# Neural-network predictions for materials that may not exist (not calculations)

Formula, Symmetry, Functional, Maximum polar LO phonon wavenumber [cm-1]
V₂FeSeO₆, C2/c, ML-r2SCAN+U and HSE06, 903
CsB₄O₆, Pbam, ML-r2SCAN, 1588
Si7As5, P2/m, ML-r2SCAN, 483
SnV(NbO₄)₂, P2₁/m, ML-r2SCAN and HSE06, 850
ZnAlCrO₄, Imma, ML-r2SCAN+U and HSE06, 776
Ba2BiInO5, Cmc21, ML-r2SCAN, 591
BaZnAlF₇, P2₁/c, ML-r2SCAN, 707
FePo4(AsO4)6, P-1, ML-r2SCAN+U and HSE06, 951
LaGeP₃, R3̄, ML-r2SCAN+rVV10 and r2SCAN, 409
C₃H₃MgSnO₆, P2₁3, ML-r2SCAN+U+rVV10 and HSE06, 3004
KSi2BH8, P31m, ML-r2SCAN and r2SCAN+rVV10, 2556
Zn₄MnS₅, P3m1, ML-r2SCAN and HSE06, 366
Ba₂CrH₇, C2/c, ML-r2SCAN, 1570
Nd₄S₃Br₆, C2/c, ML-r2SCAN+rVV10 and r2SCAN, 332
SrScAgSe₂S, Cmcm, ML-r2SCAN, 297
CaAsP₂O₇, P1̄, ML-r2SCAN+U and HSE06, 1282
CrNbO₄, P2₁2₁2, ML-PBEsol+U, 823
RbHgO, I4/mmm, ML-r2SCAN and r2SCAN+rVV10, 543
PbGa₂O₄, Cccm, ML-r2SCAN, 790
PbPdF₄, I4/mcm, ML-r2SCAN, 531
GaPHI, Pnma, ML-r2SCAN and r2SCAN+rVV10, 2439
C₂₀H₁₀O₂, C2/c, ML-r2SCAN+rVV10 and r2SCAN, 3159
Ba5B8Zn4O21, I4/m, ML-r2SCAN and HSE06, 1406
BaInF₅, P2₁, ML-r2SCAN, 536
ZrV₂O₄, Fd3̄m, ML-PBEsol+U, 686
K₅Ti₂F₁₂, P1, ML-r2SCAN+U and HSE06, 643
Ca4Mn3CoTe4O16, C2/c, ML-r2SCAN+U and HSE06, 753
Ca₃MgAl₃Zn₂F₂₁, Pmm2, ML-r2SCAN, 736
Ca₂Sb₂O₇, C2/m, ML-r2SCAN, 872
MgMoN₂, P6₃/mmc, ML-r2SCAN, 750
ZrTi4WO13, C2/m, ML-r2SCAN+rVV10 and r2SCAN, 892
Sr2ZnP2, Cmc21, ML-r2SCAN and r2SCAN+rVV10, 319